A fitted model's guesses for materials that may not exist

CeHfO4 (I41/a)
functional: ML-r2SCAN
ε(0): 41.6

As2CaHfO8 (C2/m)
functional: ML-r2SCAN
ε(0): 12.4

Na3MnF7 (Cm)
functional: ML-r²SCAN+U+rVV10 and HSE06
ε(0): 5.55

Mg2Ni3Mo5O20 (C2)
functional: ML-r²SCANh
ε(0): 9.5